| Formula | Symmetry | System | Theory | Remark | Result |
|---|---|---|---|---|---|
| BiScO4 | P2/c | - | ML-DFT-HSE06 | - | ΔH_f -1.96 eV per atom |
| Cd3MgTe4 | P-43m | Li on Mg's site, in the growth that favours it most | ML-r2SCAN+rVV10 with HSE06 band edges | further charges may be stable | formation energy for E_F in the middle of the band gap 0.19 eV |
| MgZn3Cd2Se2S4 | Pc | calculated at 300 K | ML-r2SCAN+rVV10 | - | κ_L (isotopically pure) 6.4 W/mK |
| InAs1−xPx (x = 0.6875)/CdTe interface (substrate: In0.125Al0.875As(001)) | - | - | ML-HSE06 + SOC | this method failed a lab check | conduction band offset of the second layer with respect to the first layer 0.31 eV |